# Neural-network predictions for known or invented materials (not first-principles results)

Calculations on CuFe2O(BO3)2 in R32, rhombohedral with ML-r2SCAN+U and HSE06 yield a largest shear thickness coupling k2 of 1.3 %.